Formula & Space group & Functional & Static dielectric constant \\
\hline
monoclinic Al14W5O36 & C2, monoclinic & ML-r²SCAN & 13.9 \\
SrCu2O3 & Cmc21 & ML-HSE06 & 10.3 \\
Ti2Cd4In3Bi3I6 & C2/m & ML-r²SCAN & 18.9 \\
hexagonal V2MoO8 & P6_3/mmc, hexagonal & ML-r²SCAN & 49.3 \\
ZnMnO3 & Pnma & ML-r2SCAN+U and HSE06 & 28.2 \\
beta-SrUO4 & - & ML-r²SCAN & 15.7 \\
orthorhombic V4Ag6O13 & Iba2, orthorhombic & ML-r²SCAN & 13.8 \\
rhombohedral Ba3SrZn2W2O12 & R3m, rhombohedral & ML-r2SCAN and r2SCAN+rVV10 & 32.4 \\
orthorhombic As6S7O6 & Ama2, orthorhombic & ML-r²SCAN & 7.0 \\
Sr2YRuO6 & P21/c & ML-r²SCAN & 22.6 \\
orthorhombic Fr4Zn3NiPd4F20 & Imma, orthorhombic & ML-PBEsol+U & 8.3 \\
orthorhombic Na3GaF6 & Aem2, orthorhombic & ML-r²SCAN & 6.12 \\
BaAc2Ni3Sb2O12 & R-3 & ML-r2SCAN and HSE06 & 17.9 \\
BiFeF6 & R-3 & ML-r2SCAN+U and HSE06 & 12.3 \\
CdAl3Sb5 & C2 & ML-r2SCAN and r2SCAN+rVV10 & 14.1 \\
ScAlCr2O6 & R3 & ML-r2SCAN+U, with HSE06's ε∞ & 12.2 \\
monoclinic LiNb3O8 & C2/c, monoclinic & ML-r²SCAN & 32.5 \\
monoclinic NaNbO3 & Cc, monoclinic & ML-r²SCAN & 51.1 \\
monoclinic Zn4Ru2O9 & P2_1/c, monoclinic & ML-r2SCAN and HSE06 & 26.0 \\
rhombohedral Mg2Nb4V2Hg2O19 & R-3m, rhombohedral & ML-r2SCAN+U and HSE06 & 47.0 \\
InCu2BC8N8 & Pm & ML-r²SCAN & 4.24 \\
NaLaCr2O8 & I-4m2 & ML-r²SCAN & 9.7 \\
Zn2Sb2O7 & Fd-3m & ML-HSE06 & 16.0 \\
triclinic Zn6SiSn3Ge3PS12 & P1, triclinic & ML-r2SCANh & 13.4 \\